Surrogate-model predictions

1. Fd-3m Bi2Ru2O7 (100)/Cmce Bi2TeO6 (010) stack: ML-r2SCAN+rVV10 (remark: this method failed a lab check: work of separation) work of separation (WoS) 1.4 J/m²
2. Pm-3n Nb3Au (100)/P4_2/mnm TaO2 (110) stack: ML-r2SCAN+rVV10 work of separation (WoS) 2.6 J/m²
3. I4_1/amd Sn (100)/R-3m AgScO2 (01-12) stack: ML-r2SCAN+rVV10 (remark: this method failed a lab check: work of separation) work of separation (WoS) 0.7 J/m²
4. C2/m CoGe (110)/R-3c LaCuO3 (01-12) stack: ML-r2SCAN+rVV10 work of separation (WoS) 3 J/m²
5. I-4 Cu2ZnSnS4 (001)/P4/nmm LiOH (001) stack: ML-r2SCAN+rVV10 work of separation (WoS) 0.5 J/m²
6. P42/n Zr3Ge(100) on Im-3m Li(100): ML-r2SCAN+rVV10 work of separation (WoS) 1.8 J/m²
7. P6/mmm LaGa2(0001) on P63mc MoN(10-11): ML-r2SCAN+rVV10 work of separation (WoS) 2.9 J/m²
8. Pmmn Cu3Al (001)/I4mm BaSrTi2O6 (110) [perovskite (100)] stack: ML-r2SCAN+rVV10 (remark: this method failed a lab check: work of separation) work of separation (WoS) 1.3 J/m²
9. Fm-3m CoSi2 (111)/P-3m1 CaMg2As2 (0001) stack: ML-r2SCAN+rVV10 (remark: this method failed a lab check: work of separation) work of separation (WoS) 1.3 J/m²
10. Re (0001) deposited on Hf-terminated SrHfO3 (101): ML-r2SCAN+rVV10 (remark: this method failed a lab check: a work of adhesion's change between two substrates) interfacial cleavage energy 1.5 J/m²
11. Pmc2_1 ScAlN2 (010) [wurtzite (10-10)]/R-3m NaHF2 (01-12) stack: ML-r2SCAN+rVV10 work of separation (WoS) 1.5 J/m²
12. I4_1md NbP (103)/Pm-3n V3Si (110) stack: ML-r2SCAN+rVV10 work of separation (WoS) 4.2 J/m²
13. P6_3/mmc AlTi4N3 (0001)/P6/mmm TiB2 (0001) stack: ML-r2SCAN+rVV10 work of separation (WoS) 8.3 J/m²
14. R-3m Y2C (0001)/Pm-3n Mo3Ga (111) stack: ML-r2SCAN+rVV10 work of separation (WoS) 2.9 J/m²
15. Pnma SrRuO3 (100)/Fd-3m LaRu2 (110) stack: ML-r2SCAN+rVV10 work of separation (WoS) 3.5 J/m²
16. P6_3/mmc Ti (10-11)/P6_3/mmc Pt2Si3 (0001) stack: ML-r2SCAN+rVV10 work of separation (WoS) 4.1 J/m²